tetragonal Ti$_5$PbO$_4$Te$_2$ (P4/mmm, No. 123) | ML-r2SCAN | heat of formation -2.06 eV/atom
monoclinic VGd$_4$O$_4$Se$_3$ (P2/m, No. 10), (101) slab, from the bulk band edges | ML-r2SCAN | ionization potential 3.86 eV
monoclinic CuMnP$_2$O$_8$ (P2$_1$/m, No. 11) | ML-r²SCAN+U | B$_0$ 54 GPa
Zn$_{0.1875}$Mg$_{0.8125}$S–In$_{0.75}$Al$_{0.25}$As$_{0.0625}$P$_{0.9375}$ heterointerface, coherently strained to (001)-oriented GaAs | ML-HSE06+SOC (remark: this method failed a lab check) | conduction-band edge of In$_{0.75}$Al$_{0.25}$As$_{0.0625}$P$_{0.9375}$ above that of Zn$_{0.1875}$Mg$_{0.8125}$S -0.32 eV
Li in W at 900 K | ML-r2SCAN | Gibbs free energy of grain boundary segregation -0.80 eV
P63/mmc BN(0001) on F-43m GaAs(110) | ML-r²SCAN+rVV10 with HSE06 band edges | valence-band edge of BN above that of GaAs -1.63 eV
Mg2As2Se6 (C2221) | ML-r²SCAN and r²SCAN+rVV10 | low-frequency dielectric constant 9.8
tetragonal Bi$_5$Sn$_{10}$Nb$_6$Ta$_3$ (P4mm, No. 99) | ML-r²SCAN+rVV10 | heat of formation -0.10 eV/atom
N14H18Cl4 (P21/c) | ML-r²SCAN+rVV10 | hole mass 7.4 mₑ
palmierite-type barium orthovanadate, Zn$_{V}$, in the growth environment that most promotes this defect | ML-r²SCAN with HSE06 band edges (remark: further charges may be stable) | defect formation energy with E$_F$ halfway between the VBM and CBM 2.22 eV
tetragonal MoSnBiO$_6$ (P4$_2$nm, No. 102), 300 K | ML-r²SCAN+U | isotope-pure lattice thermal conductivity (LTC) 5.2 W/(m K)
Ca$_4$Bi$_2$O(001) (I4/mmm) on a CdS(100) (F-43m) substrate | ML-r²SCAN+rVV10 (remark: this method failed a lab check) | work of interfacial separation 1.00 J/m²
amorphous silicon yttrium aluminum oxide (Si$_{0.7}$Y$_{0.23}$Al$_{0.07}$O$_{1.85}$) | ML-r²SCAN+rVV10 (remark: a learned potential made the glass) | E$_{form}$ -3.18 eV/atom
SrNbVO6 (P3) | ML-r2SCAN | estimated energy gap 3.11 eV
monoclinic GaKSb$_4$O$_{12}$ (C2/m, No. 12) | ML-r2SCAN | electronic part of the relative permittivity (ε$_{el}$) 3.37
BeTe(100) (F-43m) on a BaZnO$_2$(01-12) (P3$_1$21) substrate | ML-r²SCAN+rVV10 (remark: this method failed a lab check) | work of interfacial separation 1.92 J/m²
Ca7H3NO4Pb (P21/c) | ML-r²SCAN+rVV10 | hole mass 0.94 mₑ
monoclinic AlCu$_2$Y$_2$ (C2/c, No. 15), (100) slab | ML-r2SCAN | work function 2.98 eV
triclinic Ti$_6$Th$_{31}$N$_{36}$ (P1, No. 1) | ML-PBEsol | G-modulus 89 GPa
AlAs$_{0.0625}$P$_{0.0625}$Sb$_{0.875}$–Al$_{0.5}$Ga$_{0.5}$As heterointerface, coherently strained to (110)-oriented InP | ML-HSE06+SOC (remark: this method failed a lab check) | conduction-band edge of Al$_{0.5}$Ga$_{0.5}$As above that of AlAs$_{0.0625}$P$_{0.0625}$Sb$_{0.875}$ -0.16 eV
a-Sn-Si-Te (31 at.% Si and 27 at.% Te, balance Sn) | ML-r2SCAN (remark: a learned potential made the glass) | static k value 25.8
tetragonal InMg$_2$CuS$_4$ (I-42m, No. 121), Al$_{Mg}$, in the growth environment that most promotes this defect | ML-r²SCAN with HSE06 band edges (remark: further charges may be stable) | defect formation energy with E$_F$ halfway between the VBM and CBM -0.01 eV
hexagonal Al$_3$PtLa$_{10}$ (P6$_3$/mmc, No. 194), (10-12) slab | ML-r2SCAN | work function 2.89 eV
PtTe$_2$/AlN(10-10) stack | ML-r2SCAN | interface energy E$_{int}$ 2.17 J/m²
In$_{0.125}$Al$_{0.3125}$Ga$_{0.5625}$As–Ge heterointerface, coherently strained to (001)-oriented GaAs | ML-HSE06+SOC (remark: this method failed a lab check) | valence-band edge of In$_{0.125}$Al$_{0.3125}$Ga$_{0.5625}$As above that of Ge -0.70 eV
tetragonal Rb$_6$SiSe$_2$O$_8$F$_6$ (I4/mcm, No. 140) | ML-r2SCAN | electron effective mass m* 0.71 mₑ
triclinic ZnSr$_2$Te$_7$Se$_6$O$_{15}$ (P-1, No. 2) | ML-HSE06 | estimated energy gap 2.63 eV
monolayer ZrNCl on NbC(100) | ML-r²SCAN+rVV10 with HSE06 band edges (remark: this method failed a lab check) | electron Schottky barrier 0.06 eV
monoclinic NiMoO$_4$ (nickel molybdate) (P2/c, No. 13), H$_{i}$ | an ML model of the study of a defect (r²SCAN, against HSE06's band edges) (remark: further charges may be stable) | defect formation enthalpy at mid-gap E$_F$ under the growth conditions most favourable to the defect -0.32 eV
amorphous Ge25As24Sn3Te48 | ML-r²SCAN+rVV10 (remark: a learned potential made the glass) | material density 5.34 g cm⁻³
In$_{0.0625}$Al$_{0.9375}$As$_{0.4375}$Sb$_{0.5625}$–In$_{0.9375}$Ga$_{0.0625}$P heterointerface, coherently strained to (001)-oriented In$_{0.25}$Al$_{0.75}$As | ML-HSE06+SOC (remark: this method failed a lab check) | valence-band edge of In$_{0.0625}$Al$_{0.9375}$As$_{0.4375}$Sb$_{0.5625}$ above that of In$_{0.9375}$Ga$_{0.0625}$P 0.64 eV
amorphous Ni74Fe18Mg8 oxide | ML-r²SCAN+rVV10 (remark: a learned potential made the glass) | E$_{form}$ -1.65 eV/atom